Compound  Theory  Remark  Ideal work of separation (W_sep) [J/m²]
Cr3C(011)/Si2N2O(110) junction  ML-r2SCAN+rVV10  this method failed a lab check  2.98
Ni3B(011)/Na2HgO2(001) junction  ML-r2SCAN+rVV10  this method failed a lab check  1.57
Pnma LaAsTe(001) on Fm-3m Pd(110)  ML-r2SCAN+rVV10  this method failed a lab check  2.72
Nb4AlC3(0001)/PtS2(0001) junction  ML-r2SCAN+rVV10  this method failed a lab check  2.70
CdTe(111)A/ScPd3(111) junction  ML-r2SCAN+rVV10  this method failed a lab check  1.70
Fd-3m YRh2(111) on P63/mmc MoS2(0001)  ML-r2SCAN+rVV10  this method failed a lab check  1.66
RbSmS2(0001)/BiNbO4(010) junction  ML-r2SCAN+rVV10  this method failed a lab check  0.72
ZrIr3(100)/ilmenite-type CaSnO3(0001) junction  ML-r2SCAN+rVV10  this method failed a lab check  1.36
PbS(110)/SrSb2O6(10-11) junction  ML-r2SCAN+rVV10  this method failed a lab check  0.74
CsS(101)/YZn(100) junction  ML-r2SCAN+rVV10  this method failed a lab check  1.43
Sr2In2O5(100)/RuB2(110) junction  ML-r2SCAN+rVV10  this method failed a lab check  2.86
t-ZrO2(001)/Ca2ZnN2(001) junction  ML-r2SCAN+rVV10  this method failed a lab check  0.97
Pm-3m ZrRu(100) on P31c Si3N4(10-10)  ML-r2SCAN+rVV10  this method failed a lab check  3.67
TiN(100)/ZrH2(112) junction  ML-r2SCAN+rVV10  this method failed a lab check  2.10
Bi2OS2(001)/Mg2Ge(110) junction  ML-r2SCAN+rVV10  this method failed a lab check  0.75
I-4 ZnIn2Se4(100) on F-43m CdTe(111)A, fit 3  ML-r2SCAN+rVV10  this method failed a lab check  0.84
AgGaTe2(101)/ZrOS(110) junction  ML-r2SCAN+rVV10  this method failed a lab check  0.57
rhombohedral MoS2(0001)/InGaP2(001) [zincblende (100)] junction  ML-r2SCAN+rVV10  this method failed a lab check  0.37
Ta(110)/KPrS2(10-14) junction  ML-r2SCAN+rVV10  this method failed a lab check  1.41
NiSi(001)/rhombohedral MoS2(0001) junction, lattice match 2  ML-r2SCAN+rVV10  this method failed a lab check  0.69
LaB6(111)/monoclinic MoO2(010) junction, lattice match 2  ML-r2SCAN+rVV10  this method failed a lab check  1.58
P63/mmc PtSb(10-10) on Fm-3m LaH2(111)  ML-r2SCAN+rVV10  this method failed a lab check  1.55
MgO2H2(0001)/t-ZrO2(101) junction, lattice match 2  ML-r2SCAN+rVV10  this method failed a lab check  0.47
WSe2(0001)/LaH2(111) junction  ML-r2SCAN+rVV10  this method failed a lab check  0.83